Machine-learning estimates, not calculations

We ran surrogate HSE06 on the Al_Ge-Na_i complex in diamond-cubic Ge in Fd-3m and found that its binding energy (positive if they attract) (Fermi level at the conduction band's bottom) is 0.38 eV.
When substitutional C on the Ti sublattice diffusing with a Ti vacancy in TiSi2 (C54) is calculated with ML-r2SCAN, the energy barrier for diffusion (excluding formation) is 4.11 eV.
When a vacancy left by a missing Al atom paired with the Mo-on-Al substitution at nearest-neighbour distance in wurtzite AlN is calculated with ML-estimated HSE06 (remark: shallow levels aren't counted), the location of ε(+3/+2) above the valence band edge is 0.04 eV.
We ran ML-estimated HSE06 on carbon on the silicon site paired with a Li_i interstitial in α-quartz SiO2 and found that its neutral-state association energy is 1.89 eV.
When Sb_B bound to a nearest-neighbour B vacancy with charge -1 in BAs in F-43m (zinc-blende) is calculated with ML-estimated HSE06, the rate-limiting migration barrier is 4 eV.
We ran estimated HSE06 on C at an O site paired with a F atom at an interstitial site in cuprite (Cu2O) and found that its neutral binding energy is 1.5 eV.
When interstitial beryllium beside magnesium in place of one tungsten atom in 2H-WS2 is calculated with ML-HSE06, the complex binding energy with E_F at mid-gap is 2.64 eV.
When silicon replacing a strontium atom beside silicon substituting for strontium in tetragonal SrTiO3 in I4/mcm is calculated with ML-HSE06, the binding energy of the neutral pair is 0.68 eV.
We ran ML-HSE06 on Ba on Zr's site next to Ta on Zr's site in monoclinic ZrO2 (remark: shallow levels aren't counted) and found that its ε(+1/-1) above the valence band maximum is 1.43 eV.
When Sr occupying one Hf site in the first coordination shell of the B_Hf substitutional defect in monoclinic HfO2 is calculated with estimated HSE06, the pair binding energy at total charge -1 is 2.15 eV.
When B at a site normally held by Cd directly beside Na occupying one Cd site in zinc-blende CdTe is calculated with ML-HSE06, the equilibrium binding energy at mid-gap is 0.46 eV.
We ran ML-estimated HSE06 on a complex of lithium at a lanthanum site and sodium at a lanthanum site in rhombohedral LaAlO3 and found that its binding energy in the neutral charge state is 1.19 eV.